Rough figures, taken from calculations and perturbed at random

## IGZO (InGaZnO4) (P2/m, no. 10), defect pair of Ga-site Al and an O interstitial, ordered mixed crystal
approximate DFT-HSE06 results
Eb ((Al_Ga–O_i)^{0} from Al_Ga^{0} + O_i^{0}, positive means attraction): -0.04 eV

## α-gallium nitride, defect pair of Ga-site Al and Ga-site B
approximate DFT-HSE06 results
Eb (EF at the CBM, positive means attraction): -0.1 eV

## cubic yttrium oxide (Ia-3, no. 206), defect pair of Y-site Si and a vacant O site
approximate DFT-HSE06 results
Eb ((Si_Y–Vac_O)^{1+} from Si_Y^{1+} + Vac_O^{0}, positive means attraction): 1.01 eV

## β-silicon nitride, defect pair of N-site C and Si-site C
approximate DFT-HSE06 results
Eb ((C_N–C_Si)^{3-} from C_N^{1-} + C_Si^{2-}, positive means attraction): -0.05 eV

## HZO (HfZrO4) (Pc, no. 7), defect pair of Hf-site W and a vacant Zr site, ordered mixed crystal
approximate DFT-HSE06 results
remark: v_Zr(0) can rearrange into a lower defect; the host may rearrange around v_Zr(0); v_Zr can rearrange into a lower defect; a level of W_Hf–v_Zr may be missing
Eb (neutral pair from neutral constituents, positive means attraction): 4.22 eV

## 2H-molybdenum disulfide, defect pair of S-site Cl and a vacant S site
approximate DFT-HSE06 results
Eb (neutral pair from neutral constituents, positive means attraction): 0.35 eV

## 3C-SiC (F-43m), Al on Si's site next to a vacancy of C
approximate DFT-HSE06 results
Eb ((Al_Si–Vac_C)^{1+} from Al_Si^{1-} + Vac_C^{2+}, positive means attraction): 1.11 eV

## diamond cubic silicon (Fd-3m, no. 227), defect pair of a B substitutional and a Ga substitutional
approximate DFT-HSE06 results
Eb (neutral pair from neutral constituents, positive means attraction): 0.49 eV

## quartz-type germanium dioxide, defect pair of a vacant O site and a H interstitial
approximate DFT-HSE06 results
remark: v_O–H_i(+3) may not be converged
Eb ((Vac_O–H_i)^{3+} from Vac_O^{2+} + H_i^{1+}, positive means attraction): -1.27 eV

## alpha-quartz SiO2 (P3221), Zr on Si's site next to interstitial F
approximate DFT-HSE06 results
remark: Zr_Si–F_i can rearrange into a lower defect; F_i can rearrange into a lower defect
Eb ((Zr_Si–F_i)^{0} from Zr_Si^{0} + F_i^{0}, positive means attraction): 0.62 eV

## wurtzite BeO (P63mc), vacancy of O next to interstitial H
approximate DFT-HSE06 results
remark: the atom fills the vacancy
Eb ((Vac_O–H_i)^{1+} from Vac_O^{0} + H_i^{1+}, positive means attraction): 3.9 eV

## rutile tin dioxide, defect pair of a vacant O site and a vacant O site
approximate DFT-HSE06 results
remark: v_O–v_O(+4) may not be converged
Eb ((Vac_O–Vac_O)^{4+} from Vac_O^{2+} + Vac_O^{2+}, positive means attraction): -1.11 eV

## rhombohedral lanthanum aluminate, defect pair of Al-site Mg and Al-site Mg
approximate DFT-HSE06 results
remark: the host may rearrange around Mg_Al–Mg_Al(+2)
Eb (EF at the VBM, positive means attraction): 0.3 eV

## hafnium oxide (HfO2) (Pca2_1, no. 29), defect pair of Hf-site Mg and Hf-site Si
approximate DFT-HSE06 results
remark: the host may rearrange around Mg_Hf–Si_Hf(0); the host may rearrange around Mg_Hf(0)
Eb ((Mg_Hf–Si_Hf)^{0} from Mg_Hf^{0} + Si_Hf^{0}, positive means attraction): 1.83 eV

## cubic gallium phosphide, defect pair of Ga-site Cd and Ga-site Mg
approximate DFT-HSE06 results
Eb ((Cd_Ga–Mg_Ga)^{2-} from Cd_Ga^{1-} + Mg_Ga^{1-}, positive means attraction): -0.69 eV

## α-tin monoxide, defect pair of Sn-site Na and a vacant Sn site
approximate DFT-HSE06 results
Eb ((Na_Sn–Vac_Sn)^{3-} from Na_Sn^{1-} + Vac_Sn^{2-}, positive means attraction): -0.64 eV